amorphous Si-Al-Zr-O-N (cation ratio Si:Al:Zr = 72:19:9, N/(N+O) = 0.5) | ML-r2SCAN with HSE06's shift (remark: a learned potential made the glass; this method failed a lab check) | estimated optical gap E_opt from Tauc extrapolation 3.9 eV
amorphous Ga46Al30Ge24 oxide | ML-r2SCAN with HSE06's shift (remark: a learned potential made the glass; this method failed a lab check) | estimated optical gap E_opt from Tauc extrapolation 3.9 eV
amorphous Ta42Si40Y18 oxide | ML-r2SCAN with HSE06's shift (remark: a learned potential made the glass; this method failed a lab check) | estimated optical gap E_opt from Tauc extrapolation 5.1 eV
amorphous B0.61Ca0.39Ox | ML-r2SCAN with HSE06's shift (remark: a learned potential made the glass; this method failed a lab check) | estimated optical gap E_opt from Tauc extrapolation 6.7 eV